These calculated values have been blurred a little, so none is exact.

According to approximate r2SCAN+rVV10 with HSE06 band edges, the valence band offset (Bi₂TeO₆ relative to CaMnO₃) for a Bi₂TeO₆(010) [Cmce]/CaMnO₃(010) [Pnma] stack equals about 0.3 eV.
Evaluating the valence band offset (Sr₂B₂O₅ relative to Ta₃N₅) for a Sr₂B₂O₅(101) [P2₁/c]/Ta₃N₅(001) [Cmcm] stack with approximate r2SCAN+rVV10 with HSE06 band edges gives -2.3 eV.
Property: valence band offset (BaSrTi₂O₆ relative to GaN); system: a BaSrTi₂O₆(100) [I4mm] [perovskite (110)]/GaN(110) [F4̄3m] stack; approximate r2SCAN+rVV10 with HSE06 band edges value: -0.68 eV.
At the approximate r2SCAN+rVV10 with HSE06 band edges level, the valence band offset (CsH relative to Bi₂MoO₆) for a CsH(110) [Fm3̄m]/Bi₂MoO₆(100) [Pca2₁] stack is about 1.69 eV.
The value we adopt for the approximate r2SCAN+rVV10 with HSE06 band edges valence band offset (VFeSb relative to ScF₃) of a VFeSb(110) [F4̄3m]/ScF₃(110) [Pm3̄m] stack is 6.55 eV.
The short answer is that the approximate r2SCAN+rVV10 with HSE06 band edges valence band offset (Te relative to RbErS₂) for a Te(101̄0) [P3₁21]/RbErS₂(101̄4) [R3̄m] stack (remark: 4f levels left out) is 1.15 eV.
Density functional theory with approximate r2SCAN+rVV10 with HSE06 band edges puts the valence band offset (La₂O₃ relative to PtS) for a La₂O₃(0001) [P3̄m1]/PtS(101) [P4₂/mmc] stack at -1.45 eV.
The approximate r2SCAN+rVV10 with HSE06 band edges number for the valence band offset (CeO₂ relative to AlGaAs₂) of Fm-3m CeO2(110) on P-4m2 AlGaAs2(100) [zincblende (110)] is -2.98 eV.
In the case of a CaH₂(011) [Pnma]/AgCl(100) [Fm3̄m] stack, the valence band offset (CaH₂ relative to AgCl) from approximate r2SCAN+rVV10 with HSE06 band edges is about 0.1 eV.
The approximate r2SCAN+rVV10 with HSE06 band edges value of the valence band offset (InI relative to MoTe₂) for an InI(001) [Cmcm]/MoTe₂(0001) [P6₃/mmc] stack is about 0.5 eV.
Within the approximate r2SCAN+rVV10 with HSE06 band edges approximation, the valence band offset (HfO₂ relative to CaMoO₄) for Pca21 HfO2(100) on I41/a CaMoO4(001) takes the value about 0.7 eV.
As for a SiO₂(100) [P4₁2₁2]/KNdTe₂(101̄4) [R3̄m] stack (remark: 4f levels left out), the valence band offset (SiO₂ relative to KNdTe₂) with approximate r2SCAN+rVV10 with HSE06 band edges comes out at -3.1 eV.
For a system consisting of a CeO₂(111) [Fm3̄m]/MoS₂(0001) [R3m] stack, the approximate r2SCAN+rVV10 with HSE06 band edges valence band offset (CeO₂ relative to MoS₂) is about -1.65 eV.
In this work, the valence band offset (Gd₃NbO₇ relative to GaSb) for a Gd₃NbO₇(100) [Cmcm]/GaSb(110) [F4̄3m] stack (remark: 4f levels left out) at the approximate r2SCAN+rVV10 with HSE06 band edges level is -2.8 eV.
